Surrogate-model predictions

estimated hybrid DFT (HSE06) predicts that a pair made of a substitutional Zr impurity at the Ga site and a substitutional Mn impurity at the Ga site in beta-Ga2O3 (C2/m) (remark: shallow levels aren't counted) has a (+1/0) CTL below the CBM of 1.83 eV. ML-hybrid DFT (HSE06) predicts that a vacancy of In next to interstitial Be in zinc-blende InP (F-43m) (remark: shallow levels aren't counted) has a (0/−1) CTL below the CBM of 1.11 eV. ML-estimated hybrid DFT (HSE06) predicts that a pair made of a vacant Se site and a substitutional Sn impurity at the Zn site in ZnSe (remark: shallow levels aren't counted) has a (0/−1) CTL below the CBM of 0.05 eV. estimated hybrid DFT (HSE06) predicts that Se on O's site next to Sr on Hf's site in monoclinic HfO2 (P21/c) (remark: shallow levels aren't counted) has a (0/−2) CTL below the CBM of 3.24 eV. ML-predicted hybrid DFT (HSE06) predicts that Ge on In's site next to Si on O's site in bixbyite In2O3 (Ia-3) (remark: shallow levels aren't counted) has a (+7/+5) CTL below the CBM of 1.76 eV. surrogate hybrid DFT (HSE06) gives a pair made of a substitutional Se impurity at the O site and a substitutional B impurity at the Hf site in HfSiO4 (I4_1/amd) (remark: shallow levels aren't counted) a (−1/−2) CTL below the CBM of 0.87 eV. estimated hybrid DFT (HSE06) predicts that a pair made of a substitutional S impurity at the C site and a substitutional F impurity at the C site in 3C-SiC (remark: shallow levels aren't counted) has a (+2/+1) CTL below the CBM of 0.31 eV. ML-hybrid DFT (HSE06) gives Cr on C's site next to interstitial F in C (Fd-3m) (remark: shallow levels aren't counted) a (0/−1) CTL below the CBM of 1.91 eV.